Machine-learning estimates, not calculations

3C-SiC (F-43m), diffusion of interstitial titanium, 3+ charge state
functional: ML-r²SCAN
migration barrier: 2.79 eV